Neural-network predictions.

| compound | symmetry | theory | formation energy [eV per atom] |
|---|---|---|---|
| triclinic Hg10CuGdO4S8 | P1 | ML-r2SCAN+rVV10 | -0.57 |
| tetragonal Al2Ir3Ta | P4/mmm | ML-r2SCAN | -0.93 |
| triclinic HgCr2Ta2F19 | P-1 | ML-r2SCAN+U+rVV10 | -2.96 |
| tetragonal PtMo2Ti3 | P4/mmm | ML-r2SCAN | -0.43 |
| monoclinic Au8Cu2V | C2/m | ML-r2SCAN | -0.02 |
| orthorhombic YbCeO3 | Cmcm | ML-r2SCAN | -3.60 |
| cubic Zr7Te | Fm-3m | ML-r2SCAN | -0.17 |
| orthorhombic Ga2BAs | Pna21 | ML-r2SCAN | -0.06 |
| orthorhombic CaNi2O9As2 | Pnma | ML-r2SCAN+U | -1.58 |
| trigonal Al3In2Ag5O10 | P312 | ML-r2SCAN | -1.75 |
| orthorhombic Ag2SbCrS4 | Pmc21 | ML-r2SCAN | -0.45 |
| hexagonal Y2Ba3Ge3 | P-62m | ML-r2SCAN | -0.65 |
| HfTaCAs | P-6m2 | ML-r2SCAN | -0.94 |
| monoclinic strontium zinc oxide | C2/m | ML-PBEsol | -2.10 |
| rhombohedral ZnNi6P | R-3m | ML-r2SCAN | -0.23 |
| rhombohedral CaAgSb2Ga4 | R-3m | ML-r2SCAN | -0.23 |